Task: estimate the ML-r²SCAN result for amorphous SiO2/HfO2 with an oxide layer of 50% Li and 50% Ti (remark: a learned potential made the glass; this method failed a lab check; the HfO2 is largely crystalline).
Answer: threshold shift -0.628 V

Q: What does ML-r²SCAN give for the (210) surface of orthorhombic SrSb₂Se₂O₂ [No. 62]?
A: The surface energy is 0.29 J/m².

Task: estimate the ML-HSE06 result for substitutional nitrogen on the sulfur site in orthorhombic ordered W₀.₅Mo₀.₅S₃ [No. 38] (remark: further charges may be stable).
Answer: transition level above valence band (+1/0) 0.22 eV

Task: estimate the ML-r2SCAN+rVV10 with HSE06 band edges result for Fm-3m TiN(100) on a Pnma Sb₂Se₃(100) substrate (remark: this method failed a lab check).
Answer: electron barrier 0.01 eV